Machine-learning estimates, not calculations

{"formula": "P63/mmc WB2(0001) covered by Im-3m Mo(100)", "xc": "surrogate r2SCAN+rVV10", "work of separation [J/m²]": 5.5}
{"formula": "P-3m1 BaMg2As2(0001) covered by Fm-3m AgCl(110)", "xc": "surrogate r2SCAN+rVV10", "work of separation [J/m²]": 1.25}
{"formula": "P63/mmc SrAgP(10-10) on I-42m Cu2CdSiTe4(001)", "xc": "surrogate r2SCAN+rVV10", "work of separation [J/m²]": 0.77}
{"formula": "P4/mbm Nb3B2(111) on Cmc21 BaZnF4(010)", "xc": "surrogate r2SCAN+rVV10", "remark": "this method failed a lab check: work of separation", "work of separation [J/m²]": 0.87}
{"formula": "P21/c TaON(100) covered by Fm-3m LaMg3(100)", "xc": "surrogate r2SCAN+rVV10", "remark": "this method failed a lab check: work of separation", "work of separation [J/m²]": 2.33}
{"formula": "Pnma LaGaO3(100) covered by Fm-3m PtSn2(110)", "xc": "surrogate r2SCAN+rVV10", "remark": "this method failed a lab check: work of separation", "work of separation [J/m²]": 0.69}
{"formula": "Cmcm TiSi2(021) on Cmcm TaB(010)", "xc": "surrogate r2SCAN+rVV10", "work of separation [J/m²]": 4.52}
{"formula": "P21/m TaSe3(001) covered by Fm-3m Rh2P(110)", "xc": "surrogate r2SCAN+rVV10", "work of separation [J/m²]": 1.31}